# Estimates from a network trained on simulations for materials that may not exist (not calculations)

| crystal | symmetry | method | hyperbolic window width [eV] |
|---|---|---|---|
| V8Mo4Cr | C2/m, monoclinic | ML-r²SCAN | 0.000 |
| Ba4Pt | I4/m, tetragonal | ML-r²SCAN | 0.000 |